Estimates, from a fitted model

# ML-estimated elastic constant C12 [GPa]; ML-estimated highest Γ-point phonon frequency [cm⁻¹]
Ni2Si0.15Ge0.85O4 140 810
Nb2Mn3MgO9 120 780
YB5.13Hg0.57 (Pm-3m) 39 1100
Si3BN5 150 1300
Ag0.99Au0.01 90 170
Nd5PO10 100 840
Fe0.8487Tm0.0943O 120 630
Be0.9Al0.1 17 780
Al0.64Ge0.16Co6.32W0.88 170 320
Co0.69Mn0.31 150 300
LiBrO3 19 820
Mg(BrO3)2 18 900
TiGd (No. 229) 38 170
OGe 45 570
GeN 77 770
Ce4Yb3TeO10 73 540
PbMg0.4Nb0.6O3 78 810
Au0.11Ag0.89 90 170
Sn1.03Te0.4O0.6 41 390
Ta0.3Nb0.7C0.99 130 610
FeLi 39 380
K2SeBr5.1Cl0.9 12 260
LuSrVO4 100 680
Pt0.88Rh0.12 230 200